{"compound": "Ba2CaAg4Ga3", "space_group": "P-4m2", "method": "ML-DFT-r2SCAN", "ratio of bulk to shear moduli (K/G)": 3.7}
{"compound": "Y3RuAl3P2", "space_group": "P4/mmm, no. 123", "method": "ML-DFT-r2SCAN", "ratio of bulk to shear moduli (K/G)": 1.5}
{"compound": "Y3Ge2S", "space_group": "Immm", "method": "ML-DFT-r2SCAN", "ratio of bulk to shear moduli (K/G)": 2.1}
{"compound": "CaIr6In6", "space_group": "Immm, no. 71", "method": "ML-DFT-r2SCAN", "ratio of bulk to shear moduli (K/G)": 2.4}
{"compound": "Al2PdCuO6", "space_group": "P21/c", "method": "ML-DFT-r2SCAN", "ratio of bulk to shear moduli (K/G)": 2.2}
{"compound": "Sc2TiTlC", "space_group": "P4/mmm, no. 123", "method": "ML-DFT-r2SCAN", "ratio of bulk to shear moduli (K/G)": 1.3}
{"compound": "Ta2NbWGa4", "space_group": "R3m, no. 160", "method": "ML-DFT-r2SCAN", "ratio of bulk to shear moduli (K/G)": 2.2}
{"compound": "Ta6W5Ir", "space_group": "C2/m", "method": "ML-DFT-r2SCAN", "ratio of bulk to shear moduli (K/G)": 2.4}
{"compound": "GeCoPtGa", "space_group": "F-43m, no. 216", "method": "ML-DFT-r2SCAN", "ratio of bulk to shear moduli (K/G)": 5.0}
{"compound": "Ba2Sc2Se5", "space_group": "P-3m1, no. 164", "method": "ML-r²SCAN+rVV10", "ratio of bulk to shear moduli (K/G)": 1.9}
{"compound": "Sc4AlPd3", "space_group": "P2, no. 3", "method": "ML-DFT-r2SCAN", "ratio of bulk to shear moduli (K/G)": 3.3}
{"compound": "Li2LaTa2O7", "space_group": "I4/mmm", "method": "ML-DFT-r2SCAN", "ratio of bulk to shear moduli (K/G)": 1.8}
{"compound": "BaY9In3Pd2O6", "space_group": "I4/mmm", "method": "ML-DFT-r2SCAN", "ratio of bulk to shear moduli (K/G)": 1.8}
{"compound": "Hf2Ru4CuSb3", "space_group": "P-4m2, no. 115", "method": "ML-DFT-r2SCAN", "ratio of bulk to shear moduli (K/G)": 3.0}
{"compound": "Mg5Mn4ZnCr2Rh", "space_group": "P4/mmm, no. 123", "method": "ML-DFT-r2SCAN", "ratio of bulk to shear moduli (K/G)": 1.4}
{"compound": "SnH6C2OSeF2", "space_group": "P-1, no. 2", "method": "ML-r²SCAN+rVV10", "ratio of bulk to shear moduli (K/G)": 1.8}
{"compound": "Li13Ge3MoTe16", "space_group": "P4/m", "method": "ML-DFT-r2SCAN", "ratio of bulk to shear moduli (K/G)": 2.2}
{"compound": "Ti2SmN", "space_group": "R-3m, no. 166", "method": "ML-DFT-r2SCAN", "ratio of bulk to shear moduli (K/G)": 2.2}
{"compound": "Co4CuNa3", "space_group": "P4/mmm, no. 123", "method": "ML-DFT-r2SCAN", "ratio of bulk to shear moduli (K/G)": 2.0}
{"compound": "Mn2Al3Zn", "space_group": "Fd-3m, no. 227", "method": "ML-DFT-r2SCAN", "ratio of bulk to shear moduli (K/G)": 1.3}
{"compound": "Sr5LaIn6", "space_group": "Immm, no. 71", "method": "ML-DFT-r2SCAN", "ratio of bulk to shear moduli (K/G)": 1.8}
{"compound": "AgGe4S8", "space_group": "F-43m, no. 216", "method": "ML-DFT-r2SCAN", "ratio of bulk to shear moduli (K/G)": 2.6}
{"compound": "HfInGa4Cu6Ir", "space_group": "P4mm, no. 99", "method": "ML-DFT-r2SCAN", "ratio of bulk to shear moduli (K/G)": 2.9}
{"compound": "LaMgMnSnO6", "space_group": "Pc, no. 7", "method": "ML-r²SCAN+U", "ratio of bulk to shear moduli (K/G)": 2.2}